Estimated by a model fitted to DFT

[surrogate r²SCAN+rVV10] P21/m Nb2Se3(10-1) on Pnma ZrPtGe(001): work of interfacial separation = 1.1 J m⁻²
[surrogate r²SCAN+rVV10] Pm-3m ZrIr3(100) on Pca21 Bi2MoO6(110) (remark: this method failed a lab check: work of separation): work of interfacial separation = 2.1 J m⁻²
[surrogate r²SCAN+rVV10] hexagonal VB2(10-12) on top of tetragonal Ga2Te5(121) (remark: this method failed a lab check: work of separation): work of interfacial separation = 2.2 J m⁻²
[surrogate r²SCAN+rVV10] trigonal Sc2C(0001) on top of hexagonal WC(10-10): work of interfacial separation = 4.7 J m⁻²
[surrogate r²SCAN+rVV10] Fdd2 Ag2O3(010) on Cmc21 Bi2GeO5(100): work of interfacial separation = 1.5 J m⁻²
[surrogate r²SCAN+rVV10] cubic LiGa(100) on top of hexagonal TaB2(10-12): work of interfacial separation = 3 J m⁻²
[surrogate r²SCAN+rVV10] tetragonal FePt(101) on top of hexagonal NbSi2(10-10): work of interfacial separation = 3.6 J m⁻²
[surrogate r²SCAN+rVV10] hexagonal Zr5Al3C(10-10) on top of cubic UO3(110) (remark: this method failed a lab check: work of separation): work of interfacial separation = 2.6 J m⁻²
[surrogate r²SCAN+rVV10] hexagonal LiO(10-12) on top of cubic Mg2Ge(110): work of interfacial separation = 3.1 J m⁻²
[surrogate r²SCAN+rVV10] Os(0001) on LiTaO3(11−20) (lithium niobate structure) (remark: this method failed a lab check: a work of adhesion's change between two substrates): work of separation (WoS) = 1.6 J m⁻²
[surrogate r²SCAN+rVV10] P63/mmc Nb2AlC(0001) on P-6m2 TaN(10-11): work of interfacial separation = 4.9 J m⁻²
[surrogate r²SCAN+rVV10] Na(110)–K-ended KMgF3(001) (cubic perovskite type) interface (remark: this method failed a lab check: a work of adhesion's change between two substrates): work of separation (WoS) = 0.2 J m⁻²